Q: What does ML-r²SCAN+rVV10 give for bilayer WS2 (remark: this method failed a lab check)?
A: The interlayer separation energy is 0.344 J/m².

Q: What does ML-r²SCAN+rVV10 give for Bi3Se4 (2L) (remark: this method failed a lab check)?
A: The interlayer separation energy is 0.315 J/m².

Task: estimate the ML-r²SCAN+rVV10 result for bilayer V2Nb2O7F2 (remark: this method failed a lab check).
Answer: interlayer separation energy 0.491 J/m²

Task: estimate the ML-r²SCAN+rVV10 result for CaThCl6 (2L) (remark: this method failed a lab check).
Answer: interlayer separation energy 0.347 J/m²